Within ML-r2SCAN meta-GGA, Y3CuAu3 in R-3, No. 148 is found to have a DOS(E_F) of 0.659 per eV per atom.
Within ML-r2SCAN meta-GGA, Y2Ba in Cmcm, No. 63 is found to have a DOS(E_F) of 1.01 per eV per atom.
Cu5Pd in Cmmm was studied in ML-r2SCAN meta-GGA, where its DOS(E_F) equals 0.289 per eV per atom.
Ir7Pt14Au3 in P4mm, No. 99 was studied in ML-r2SCAN meta-GGA, where its DOS(E_F) equals 1.21 per eV per atom.